monolayer antimonene on TaN(100); ML-r2SCAN+rVV10; rigid work of separation 2.28 J m-2
amorphous In60Sn29Si7Y4 oxide; ML-r2SCAN+rVV10 (remark: a learned potential made the glass); formation energy -1.94 eV/atom
Ag1 As1 Na2 (space group Cmcm); ML-r2SCAN+rVV10; predicted energy gap 0.95 eV
hexagonal Zn(0001)/orthorhombic Y3TaO7(010); ML-r2SCAN+rVV10 with HSE06 band edges (remark: this method failed a lab check); electron barrier height 1.55 eV
Ir1 O6 Sr4 (space group R-3c); ML-PBEsol+U (remark: without LO-TO splitting); maximum zone-center phonon frequency (no LO-TO splitting) 571 1/cm
Gd1 Te2 Tl1 (space group R-3m); ML-r2SCAN+rVV10 and HSE06; static dielectric constant κ 19.7
Ag2 Ca3 Ir1 (space group P4/mmm), (101) face; ML-DFT (r2SCAN); work function φ 2.85 eV
amorphous Lu67Pt33 oxide; ML-r2SCAN+rVV10 (remark: a learned potential made the glass); formation energy -2.92 eV/atom
Be1 K2 Na2 P2 (space group C2/m); ML-G0W0 with spin-orbit coupling; predicted energy gap 2.61 eV
tetragonal ZnGa2S4(100) deposited on cubic Ge(100); ML-r2SCAN+rVV10 with HSE06 band edges; band offset VBM(ZnGa2S4) − VBM(Ge) -1.96 eV
K3 O7 Si2 Yb1 (space group P63/mcm), vacant K site (VK); ML-r2SCAN with HSE06 band edges (remark: further charges may be stable); (−/0) level relative to the valence band maximum 1.45 eV
Bi1 Cs1 S4 (space group P4/nbm), (001) face; ML-DFT (r2SCAN); E_vac − E_VBM 2.34 eV